Compound  Functional  Remark  Work of separation with slabs frozen at the interface geometry [J/m2]
crystalline Sc3Zr/SiO2  ML-DFT-r2SCAN  a learned potential made the glass  4.02
crystalline Pt3Nb/ZrO2  ML-DFT-r2SCAN  a learned potential made the glass  3.10
largely disordered HfRu/ZrO2  ML-DFT-r2SCAN  a learned potential made the glass  4.33
largely disordered Tc3Zr/Al2O3, interfacial oxygen 2 nm⁻²  ML-DFT-r2SCAN  a learned potential made the glass  3.10
Be3Ga/ZrO2  ML-DFT-r2SCAN  a learned potential made the glass  2.88
largely disordered Zr3Ni/ZrO2, interfacial oxygen 7 nm⁻²  ML-DFT-r2SCAN  a learned potential made the glass  3.64
Sr3Au/Al2O3, interfacial oxygen 4.5 nm⁻²  ML-DFT-r2SCAN  a learned potential made the glass  2.35
Ni3Mo/Al2O3, interfacial oxygen 2 nm⁻²  ML-DFT-r2SCAN  a learned potential made the glass  1.93
Cu3W on amorphous HfO2 with 4.5 O/nm² between them  ML-DFT-r2SCAN  a learned potential made the glass  2.78
NNb/HfO2, interfacial oxygen 7 nm⁻²  ML-DFT-r2SCAN  a learned potential made the glass  4.21
NbSi3 on amorphous Al2O3  ML-DFT-r2SCAN  a learned potential made the glass  1.29
crystalline Cr3Os/ZrO2  ML-DFT-r2SCAN  a learned potential made the glass  3.21
Zr3Bi/HfO2  ML-DFT-r2SCAN  a learned potential made the glass  2.19
crystalline CuOs on amorphous ZrO2  ML-DFT-r2SCAN  a learned potential made the glass  1.64
crystalline Ti3HfC4/Al2O3, interfacial oxygen 4.5 nm⁻²  ML-DFT-r2SCAN  a learned potential made the glass  2.92
CoOs on amorphous ZrO2  ML-DFT-r2SCAN  a learned potential made the glass  2.33
MoTa/ZrO2, interfacial oxygen 7 nm⁻²  ML-DFT-r2SCAN  a learned potential made the glass  3.00
largely disordered AgOs/Al2O3  ML-DFT-r2SCAN  a learned potential made the glass  0.93
NiMg/HfSiO4  ML-DFT-r2SCAN  a learned potential made the glass  1.33
largely disordered MgV on amorphous Al2O3  ML-DFT-r2SCAN  a learned potential made the glass  2.48
crystalline Hf3Cu/HfO2, interfacial oxygen 2 nm⁻²  ML-DFT-r2SCAN  a learned potential made the glass  3.89
MgTa/HfO2, interfacial oxygen 4.5 nm⁻²  ML-DFT-r2SCAN  a learned potential made the glass  3.08
largely disordered PdTi/Al2O3, interfacial oxygen 7 nm⁻²  ML-DFT-r2SCAN  a learned potential made the glass  3.30
crystalline Zr3Mg/HfSiO4  ML-DFT-r2SCAN  a learned potential made the glass  2.72
Ta3Sn/HfO2  ML-DFT-r2SCAN  a learned potential made the glass  1.27
Au3Ta/HfO2  ML-DFT-r2SCAN  a learned potential made the glass  1.01
BaSb/Al2O3, interfacial oxygen 2 nm⁻²  ML-DFT-r2SCAN  a learned potential made the glass  1.93
largely disordered WY/ZrO2  ML-DFT-r2SCAN  a learned potential made the glass  4.71
Ir3Be/Al2O3, interfacial oxygen 4.5 nm⁻²  ML-DFT-r2SCAN  a learned potential made the glass  2.36
HfSn on amorphous Al2O3 with 2 O/nm² between them  ML-DFT-r2SCAN  a learned potential made the glass  2.04
VPb/ZrO2  ML-DFT-r2SCAN  a learned potential made the glass  0.57
crystalline Y on amorphous Al2O3 with 7 O/nm² between them  ML-DFT-r2SCAN  a learned potential made the glass  3.25